NaNp5MnS9 in No. 2 | ML-DFT (r2SCAN) | formation energy per atom -1.9 eV/atom
Si0.9B0.1O0.294N1.104 glass | ML-r²SCAN+rVV10 (remark: a learned potential made the glass) | E_form -1.4 eV/atom
Ca3V6Bi2O15 in No. 156 | ML-DFT (r2SCAN) | modulus of rigidity (G) 46 GPa
Rb2NaHoF6 in No. 14 | ML-DFT (r2SCAN) | modulus of rigidity (G) 19 GPa
Nb3Pt contact on zinc oxide (0001) | ML-r²SCAN with HSE06 band edges (remark: this method failed a lab check) | n-type barrier height -0.7 eV
Fm-3m Cu(110) on I41/amd HfSiO4(100) | ML-r²SCAN+rVV10 (remark: this method failed a lab check) | ideal work of separation 1.0 J/m^2
PbIn6Hf(AlO3)8 in No. 148 | ML-DFT (r2SCAN) | bulk modulus B0 197 GPa
TaPt2 on GaN(10-10) | ML-DFT (r2SCAN) | interfacial energy per unit area (γ_int) 1.7 J/m^2
AlBr2Cl in No. 38 | ML-r²SCAN+rVV10 | conduction-band effective mass 0.6 m_e
Cu3TaTeSe3 in No. 160, migration of the copper interstitial, ion charge: 1, path: the easiest | ML-HSE06 on a learned potential's paths | Em 0.2 eV
Mg3ZnO4 in No. 8 | ML-DFT (r2SCAN) | modulus of rigidity (G) 48 GPa
Sr6Ti3NbAlO16 in R-3c | ML-PBE0 | formation energy per atom -3.2 eV/atom